{"compound": "a-Be0.6Ga0.4O1.2/InGaAs2", "method": "ML-r²SCAN with hybrid band edges", "remark": "a learned potential made the glass; this method failed a lab check", "conduction band offset (Be0.6Ga0.4O1.2 relative to InGaAs2) [eV]": 2.19}
{"compound": "a-Sm2Ca2O5/GaN", "method": "ML-r²SCAN with hybrid band edges", "remark": "a learned potential made the glass; this method failed a lab check; 4f levels left out", "conduction band offset (Sm2Ca2O5 relative to GaN) [eV]": 1.18}
{"compound": "a-Ga0.7In0.3O1.09N0.27/4H-SiC", "method": "ML-r²SCAN with hybrid band edges", "remark": "a learned potential made the glass; this method failed a lab check", "conduction band offset (Ga0.7In0.3O1.09N0.27 relative to 4H-SiC) [eV]": -1.85}
{"compound": "a-Zr0.7Sn0.3O1.71N0.19/4H-SiC", "method": "ML-r²SCAN with hybrid band edges", "remark": "a learned potential made the glass; this method failed a lab check", "conduction band offset (Zr0.7Sn0.3O1.71N0.19 relative to 4H-SiC) [eV]": -0.39}